# Estimates from a network trained on simulations for possibly hypothetical materials

Q: What does ML-r2SCAN with HSE06 band edges give for the Rh$_{2}$Sn/ZnO (000-1) contact (remark: this method failed a lab check)?
A: The n-SBH is 0.35 eV.

Q: What does ML-r2SCAN with HSE06 band edges give for the Co/AlN (000-1) contact (remark: this method failed a lab check)?
A: The n-SBH is 3.04 eV.

Task: estimate the ML-r2SCAN with HSE06 band edges result for YRh on GaN(0001) (remark: this method failed a lab check).
Answer: n-SBH 0.80 eV

Q: What does ML-r2SCAN with HSE06 band edges give for Y5Ge3 on H-terminated diamond(001) (remark: this method failed a lab check)?
A: The n-SBH is 3.71 eV.